Calculated results with some random noise added

formula; space group; system; functional; long-range migration barrier (along [0 0 1]) [eV]
Si2N2O; Cmc21; migration of interstitial platinum, orthorhombic, charge 0; approximate r2SCAN; 1.01